Surrogate-model predictions for materials that may not exist

* Fe3C(010) contact on cubic ZnS(110): ML-r²SCAN+rVV10 with HSE06 band edges (remark: this method failed a lab check) electron barrier 1.31 eV
* Ba3Sr7Al14Cu5Ir3 in Cmc2_1, no. 36: ML-r2SCAN meta-GGA resistivity at 300 K 80 μΩ cm